SbO2 (010) surface [C2/c, monoclinic], from the bulk band edges / ML-r2SCAN / ionization energy 5.97 eV
Ba3OSe2 (010) surface [C2/c, monoclinic], from the bulk band edges / ML-r2SCAN / ionization energy 4.10 eV